β-Ga1.75Al0.25O3/β-Ga2O3 (substrate: β-Al0.75In0.5Ga0.75O3(−201)) was studied in an ML model of a dielectric-dependent hybrid + spin-orbit coupling (remark: this method failed a lab check), where its VBO (first layer relative to the second layer) equals 0.00 eV.
Within an ML model of a dielectric-dependent hybrid + spin-orbit coupling, β-Al0.5In0.25Ga1.25O3/β-Al1.25Ga0.75O3 on β-Sc2O3(001) (remark: this method failed a lab check) is found to have a VBO (first layer relative to the second layer) of 0.25 eV.
Pb0.5Ba0.5HfO3/BaTi0.75Sn0.25O3 (substrate: PbSnO3(001)) was studied in an ML model of a dielectric-dependent hybrid + spin-orbit coupling (remark: this method failed a lab check), where its VBO (first layer relative to the second layer) equals 0.45 eV.
Sr0.5Ba0.5TiO3/barium stannate (substrate: K0.5Ag0.5NbO3(001)) was studied in an ML model of a dielectric-dependent hybrid + spin-orbit coupling (remark: this method failed a lab check), where its VBO (first layer relative to the second layer) equals 0.89 eV.
NaNb0.5Sb0.5O3/BaZr0.75Hf0.25O3 on BaSnO3(001) was studied in an ML model of a dielectric-dependent hybrid + spin-orbit coupling (remark: this method failed a lab check), where its VBO (first layer relative to the second layer) equals 0.22 eV.
β-Al1.25In0.5Ga0.25O3/β-Al0.75In0.5Ga0.75O3 on β-Al0.75Ga1.25O3(010) was studied in an ML model of a dielectric-dependent hybrid + spin-orbit coupling (remark: this method failed a lab check), where its VBO (first layer relative to the second layer) equals -0.19 eV.
Within an ML model of a dielectric-dependent hybrid + spin-orbit coupling, β-Al1.5Ga0.5O3/β-In0.5Ga1.5O3 on β-Ga2O3(010) (remark: this method failed a lab check) is found to have a VBO (first layer relative to the second layer) of -0.17 eV.
Y0.5La0.5InO3/barium titanate (substrate: SrTiO3(001)) was studied in an ML model of a dielectric-dependent hybrid + spin-orbit coupling (remark: this method failed a lab check), where its VBO (first layer relative to the second layer) equals -0.10 eV.
Within an ML model of a dielectric-dependent hybrid + spin-orbit coupling, β-Ga1.25Al0.75O3/β-Al1.5In0.25Ga0.25O3 (substrate: β-Al1.25In0.25Ga0.5O3(−201)) (remark: this method failed a lab check) is found to have a VBO (first layer relative to the second layer) of 0.03 eV.
Within an ML model of a dielectric-dependent hybrid + spin-orbit coupling, Sr0.5Ba0.5HfO3/BaTi0.75Sn0.25O3 (substrate: KTa0.5Sb0.5O3(001)) (remark: this method failed a lab check) is found to have a VBO (first layer relative to the second layer) of -0.37 eV.
Within an ML model of a dielectric-dependent hybrid + spin-orbit coupling, β-Al0.5In0.25Ga1.25O3/β-Ga0.5Al1.5O3 (substrate: β-Al1.25Ga0.75O3(010)) (remark: this method failed a lab check) is found to have a VBO (first layer relative to the second layer) of 0.31 eV.
PbHfO3/LaSc0.25Y0.75O3 on NdScO3(001) was studied in an ML model of a dielectric-dependent hybrid + spin-orbit coupling (remark: this method failed a lab check), where its VBO (first layer relative to the second layer) equals 0.75 eV.
KTaO3/NaTaO3 on SrSnO3(001) was studied in an ML model of a dielectric-dependent hybrid + spin-orbit coupling (remark: this method failed a lab check), where its VBO (first layer relative to the second layer) equals 0.02 eV.
SrTi0.25Hf0.75O3/strontium titanate (substrate: SrTiO3(001)) was studied in an ML model of a dielectric-dependent hybrid + spin-orbit coupling (remark: this method failed a lab check), where its VBO (first layer relative to the second layer) equals -0.57 eV.
Within an ML model of a dielectric-dependent hybrid + spin-orbit coupling, β-AlGa0.75In0.25O3/β-AlGaO3 (substrate: β-Al0.75In0.25GaO3(−201)) (remark: this method failed a lab check) is found to have a VBO (first layer relative to the second layer) of 0.14 eV.
potassium niobate/silver tantalate (substrate: CaZrO3(001)) was studied in an ML model of a dielectric-dependent hybrid + spin-orbit coupling (remark: this method failed a lab check), where its VBO (first layer relative to the second layer) equals -0.40 eV.
β-Al0.25In0.5Ga1.25O3/β-Ga1.75In0.25O3 (substrate: β-Al1.25In0.5Ga0.25O3(001)) was studied in an ML model of a dielectric-dependent hybrid + spin-orbit coupling (remark: this method failed a lab check), where its VBO (first layer relative to the second layer) equals 0.16 eV.
Within an ML model of a dielectric-dependent hybrid + spin-orbit coupling, strontium hafnate/La0.5Y0.5Sc0.5In0.5O3 (substrate: LaScO3(001)) (remark: this method failed a lab check) is found to have a VBO (first layer relative to the second layer) of -0.51 eV.
β-Al0.75In0.5Ga0.75O3/β-In0.25Al0.75GaO3 (substrate: β-Al1.25In0.25Ga0.5O3(001)) was studied in an ML model of a dielectric-dependent hybrid + spin-orbit coupling (remark: this method failed a lab check), where its VBO (first layer relative to the second layer) equals 0.16 eV.
Within an ML model of a dielectric-dependent hybrid + spin-orbit coupling, Na0.5Ag0.5SbO3/SrHf0.25Sn0.75O3 on SrTiO3(001) (remark: this method failed a lab check) is found to have a VBO (first layer relative to the second layer) of 1.24 eV.
β-Ga1.75Al0.25O3/β-In0.5Al0.5GaO3 (substrate: β-In0.25Ga1.75O3(−201)) was studied in an ML model of a dielectric-dependent hybrid + spin-orbit coupling (remark: this method failed a lab check), where its VBO (first layer relative to the second layer) equals -0.31 eV.
Within an ML model of a dielectric-dependent hybrid + spin-orbit coupling, Ba0.5Pb0.5Sn0.5Ti0.5O3/sodium tantalate (substrate: BaSnO3(001)) (remark: this method failed a lab check) is found to have a VBO (first layer relative to the second layer) of 0.24 eV.
Within an ML model of a dielectric-dependent hybrid + spin-orbit coupling, potassium niobate/CaTi0.25Zr0.75O3 (substrate: Sr0.5Pb0.5Ti0.75Ge0.25O3(001)) (remark: this method failed a lab check) is found to have a VBO (first layer relative to the second layer) of 0.25 eV.
Within an ML model of a dielectric-dependent hybrid + spin-orbit coupling, β-Ga2O3/β-AlGa0.75In0.25O3 (substrate: β-In0.25Ga1.75O3(010)) (remark: this method failed a lab check) is found to have a VBO (first layer relative to the second layer) of 0.10 eV.
Within an ML model of a dielectric-dependent hybrid + spin-orbit coupling, Ca0.5Pb0.5ZrO3/Ba0.5Sr0.5TiO3 on Sr0.5Pb0.5Ti0.75Ge0.25O3(001) (remark: this method failed a lab check) is found to have a VBO (first layer relative to the second layer) of 0.87 eV.
Within an ML model of a dielectric-dependent hybrid + spin-orbit coupling, Bi0.5Y0.5ScO3/lanthanum scandate (substrate: SrTiO3(001)) (remark: this method failed a lab check) is found to have a VBO (first layer relative to the second layer) of 1.01 eV.
Within an ML model of a dielectric-dependent hybrid + spin-orbit coupling, β-In0.25Al0.75GaO3/β-Ga1.5Al0.5O3 (substrate: β-AlGaO3(001)) (remark: this method failed a lab check) is found to have a VBO (first layer relative to the second layer) of 0.01 eV.
KSb0.5Ta0.5O3/PbSn0.25Zr0.75O3 (substrate: K0.5Na0.5TaO3(001)) was studied in an ML model of a dielectric-dependent hybrid + spin-orbit coupling (remark: this method failed a lab check), where its VBO (first layer relative to the second layer) equals -1.31 eV.
Within an ML model of a dielectric-dependent hybrid + spin-orbit coupling, BaTi0.25Hf0.75O3/PbGe0.5Hf0.5O3 (substrate: LaScO3(001)) (remark: this method failed a lab check) is found to have a VBO (first layer relative to the second layer) of -0.96 eV.
YScO3/BaZrO3 on LaYO3(001) was studied in an ML model of a dielectric-dependent hybrid + spin-orbit coupling (remark: this method failed a lab check), where its VBO (first layer relative to the second layer) equals 0.38 eV.
lanthanum scandate/strontium stannate (substrate: SrHf0.5Ge0.5O3(001)) was studied in an ML model of a dielectric-dependent hybrid + spin-orbit coupling (remark: this method failed a lab check), where its VBO (first layer relative to the second layer) equals 0.81 eV.
Within an ML model of a dielectric-dependent hybrid + spin-orbit coupling, β-AlGaO3/β-Al0.5In0.25Ga1.25O3 (substrate: β-Al0.25In0.25Ga1.5O3(010)) (remark: this method failed a lab check) is found to have a VBO (first layer relative to the second layer) of -0.09 eV.